Estimated by a model fitted to DFT

ML-r2SCAN+rVV10 gives a rhombohedral Bi(011̄2)/bct In(110) stack an ideal work of separation of 0.88 J m⁻².

ML-r2SCAN+rVV10 gives a rhombohedral MgAl₂Se₄(0001)/tetragonal CuGaSe₂(101) stack an ideal work of separation of 0.19 J m⁻².

ML-r2SCAN+rVV10 gives an orthorhombic NiGe(101)/benitoite-type BaTiSi₃O₉(0001) stack (remark: this method failed a lab check: work of separation) an ideal work of separation of 1.12 J m⁻².

ML-r2SCAN+rVV10 gives P-3m1 TiSe2(0001) on P-3m1 Co2AlSi2(0001) an ideal work of separation of 0.45 J m⁻².

ML-r2SCAN+rVV10 predicts that a monoclinic TaSe₃(001)/cubic CoGa(110) stack has an ideal work of separation of 1.13 J m⁻².

ML-r2SCAN+rVV10 predicts that a tetragonal Ti₄O₅(101)/trigonal AgScSe₂(0001) stack (remark: this method failed a lab check: work of separation) has an ideal work of separation of 1.77 J m⁻².

ML-r2SCAN+rVV10 gives a hexagonal Nb₂AlC(0001)/mullite-type Bi₂Al₄O₉(100) stack (remark: this method failed a lab check: work of separation) an ideal work of separation of 0.89 J m⁻².

ML-r2SCAN+rVV10 gives a cubic VN(100)/tetragonal MgSiAs₂(001) stack (remark: this method failed a lab check: work of separation) an ideal work of separation of 1.14 J m⁻².

ML-r2SCAN+rVV10 gives Fm-3m TbTe(100) on I41/amd Mo2N(101) an ideal work of separation of 2.54 J m⁻².

ML-r2SCAN+rVV10 predicts that a C49 ZrSi₂(010)/hexagonal Ru(0001) stack has an ideal work of separation of 5.16 J m⁻².

ML-r2SCAN+rVV10 predicts that a body-centered cubic W(111)/orthorhombic AgCuS(001) stack (remark: this method failed a lab check: work of separation) has an ideal work of separation of 3.44 J m⁻².

ML-r2SCAN+rVV10 predicts that a tetragonal MoSi₂(101)/hexagonal InGaO₃(101̄0) stack (remark: this method failed a lab check: work of separation) has an ideal work of separation of 1.6 J m⁻².